Approximate values: calculated results with some random noise added.

Within approximate r²SCAN+rVV10 with HSE06 band edges, the valence-band offset (RuGa2 minus Ba3V2O8) for Fddd RuGa2(111) on R-3m Ba3V2O8(01-12) comes to 4.67 eV.
With the approximate r²SCAN+rVV10 with HSE06 band edges functional, the valence-band offset (SnO2 minus Ca4Sb2O) for tin dioxide (110) grown on Ca4Sb2O(001) works out to about -3.40 eV.
Question: For calcium iodide (0001) grown on aluminum arsenide (110), what is the valence-band offset (CaI2 minus AlAs) in approximate r²SCAN+rVV10 with HSE06 band edges? Answer: about -1.21 eV.
With the approximate r²SCAN+rVV10 with HSE06 band edges functional, the valence-band offset (HfZrO4 minus SiO2) for monoclinic HZO(001) [ferroelectric hafnia (100)] grown on silica(001) (P4_12_12) works out to 1.8 eV.
